Estimates from a network trained on simulations for possibly hypothetical materials:

According to ML-r²SCAN+rVV10 with HSE06 band edges, interstitial H in LaMg3Bi3 [R-3] (in the growth that favours it most) (remark: further charges may be stable) has a formation energy (E$_F$ = E$_g$/2) of 1.00 eV.

According to ML-r²SCAN with HSE06 band edges, Ga vacancy in MnGaSi [I4mm] (in the growth that favours it most) (remark: further charges may be stable) has a formation energy (E$_F$ = E$_g$/2) of 1.49 eV.